Learned estimates of DFT results (not first-principles results).

Calculations on the (001) surface plane of ScInCo₂ (Pmma) with ML-r2SCAN yield a work function Φ of 4.24 eV.
With ML-r2SCAN, we obtain for VHg₃O₂F₆ (R-3m) (for T = 300 K) a lattice contribution to thermal conductivity in the isotopically pure limit of 1.21 W/(m K).
Calculations on ordered Mg₃.₅Zn₀.₅Au (P4/mmm) with ML-r2SCAN+rVV10 yield an E_form of -0.30 eV atom⁻¹.
Calculations on a Mg_Ga center in ordered Ga₀.₇₅Al₀.₂₅P (I-42m) with ML-r2SCAN with HSE06 band edges (remark: further charges may be stable) yield a (0/-) CTL above the VBM of 0.04 eV.
With ML-r2SCAN and r2SCAN+rVV10, we obtain for Bi₃NiCa₂Se₂S₄F₃ (P4/nmm) an electronic part of the relative permittivity (ε_el) of 12.8.
Calculations on the (151) surface plane of Bi₃Zr₂ (Fdd2) with ML-BEEF-vdW, on RPBE's structures yield a BEEF-vdW hydrogen adsorption energy E_ads of -0.38 eV.
Calculations on Cu and Sn on each other's sites in SnScCuSe₂S (Cmcm) (charge: 0) with ML-r2SCAN yield a total energy change on exchanging the positions of two nearby atoms of 1.37 eV.
With ML-HSE06 + spin-orbit coupling, we obtain for In0.5625Ga0.4375As/InAs0.0625P0.9375 on InP(001) (remark: this method failed a lab check) a valence band discontinuity ΔE_v (positive if higher in In₀.₅₆₂₅Ga₀.₄₃₇₅As) of 0.40 eV.
With ML-r2SCAN+rVV10, we obtain for Y₃Ac₃Rb₆Cs₂TeSe₁₂ (P2/m) (remark: without LO-TO splitting) a highest phonon wavenumber at q = 0 (without LO–TO splitting) of 192 cm⁻¹.
With ML-r2SCAN, we obtain for the (001) surface of Y2Ge2Te2S (Cmcm) a work function Φ of 5.04 eV.
Calculations on GaSc₄Ge₃N₉ (I4/m) with ML-r2SCAN yield a predicted electronic band gap of 1.80 eV.
Calculations on Sn₂Pt₃Te₁₀ (C2/m) with ML-r2SCAN+rVV10 yield an E_form of -0.31 eV atom⁻¹.